Estimates, from a fitted model

# ML-estimated bandgap [electronvolts]
In8S1.5Te13.5: 0.98
MnEu₂Si₂S₆O: 2.54
CaSr₂SO₆: 5.55
CdI₀.₂Cl₁.₈: 5.12
BaCu₂Ge₀.₁₃Sn₀.₈₇Se₄: 1.61
Ca₀.₉₄Sr₀.₀₆TiO₃: 3.33
LaScTe2.96S0.04: 0.51
EuAlV2O8: 2.85
Li2SrSe4Sn (I-42m): 2.24
Mg₄Sb₃: 0.73
CrNaAsO₆: 2.17
Sb4(TeS)3: 0.74
CsTi₀.₃W₁.₇O₆: 3.31
WY₃Sm₃O₁₂: 3.52
ReEu₂CaO₅: 0.99
Ga₅Zn₄CsTe₁₂: 1.72
Ca0.8Cd0.2F2: 8.99
TbRbSiSe₄ (#33): 2.64
KPrNb2O7: 3.49
ErSb₂O₄Br: 2.34
Nd₁.₉Ho₀.₁Zr₂O₇: 4.82
Tl4Bi2S4.8Te0.2: 1.13
Pd₃Nd₂Rb₂O₁₀: 1.36
NiI₁.₂Cl₀.₈: 2.35
Li₃PS₃: 3.63
CdSiAg2Se4 (Pc): 2.01
Cu₃Tb₂RbS₅: 2.02
Y₂Eu₄GeO₁₁: 3.21
Y₁.₇₅B₀.₂₅TeO₂: 2.08
Fe₂Nd₂O₅: 1.67
YCaGe₄N₇: 3.42
TlC₀.₆S₀.₄: 1.15